- Sc$_{7}$Ni$_{2}$S$_{2}$(101) surface (space group Imm2): ML-r2SCAN+rVV10 surface energy 1.35 J/m^2
- Ti$_{2}$InGa$_{3}$Pd$_{8}$Au$_{2}$ (space group Cmc2$_{1}$): ML-r2SCAN formation energy per atom -0.59 eV atom⁻¹
- germanium-silicon-selenium glass (14 at.% Ge, 22 at.% Si and 64 at.% Se): ML-r2SCAN+D3 (remark: a learned potential made the glass) energy of formation (E$_{form}$) -0.31 eV atom⁻¹
- Na2CuAlAs2 (space group Ibam), at 300 K: ML-r2SCAN+rVV10 monoisotopic lattice thermal conductivity 1.91 W/m-K
- Fm-3m Pt(100)/P6$_{3}$mc CdS(10-10) stack: ML-r2SCAN+rVV10 with HSE06 band edges (remark: this method failed a lab check) Schottky barrier height for electrons 0.54 eV
- FrCsAg$_{4}$As$_{2}$O$_{8}$ (space group I-42m): ML-r2SCAN isotope-pure κ$_{ph}$ at T = 300 K, averaged over directions (BTE, r2SCAN) 0.61 W/m-K
- TaPt$_{2}$(105) surface (space group Immm): ML-r2SCAN hydrogen adsorption energy calculated with the r²SCAN functional -0.52 eV
- Pb7SrMn4O12 (space group Pm): ML-r2SCAN+U formation energy per atom -1.64 eV atom⁻¹
- amorphous Al48Ba27Si14Zn11 oxide: ML-r2SCAN (remark: a learned potential made the glass) total dielectric constant (electronic + ionic) 9.8
- Sr$_{2}$Mn$_{2}$O$_{4}$Te (space group Cmc2$_{1}$): ML-r2SCAN ε$_{s}$ 11.8
- GdCu$_{2}$O$_{4}$ (space group I4$_{1}$/a), point defect $\mathrm{V_{O}}$: ML-HSE06 (remark: further charges may be stable) (1−/0) CTL above the VBM 1.55 eV
- NdZnSbO (space group P4/nmm): ML-r2SCAN electron effective mass m* 0.265 m_0
- Mg2ZnP2 (space group P3m1), (11-20) surface: ML-r2SCAN E$_{ads}$ of CO (r2SCAN) -0.49 eV
- RbTlZnGeTe$_{4}$(001) surface (space group C2/c): ML-r2SCAN valence band maximum below the vacuum level 4.66 eV
- silver aluminium oxide (space group P6$_{3}$/mmc): ML-r2SCAN (remark: without LO-TO splitting) highest phonon wavenumber at q = 0 (without LO–TO splitting) 779 1/cm
- Sc$_{6}$MnPt$_{5}$ (space group Immm): ML-r2SCAN bulk modulus B$_{0}$ 132 GPa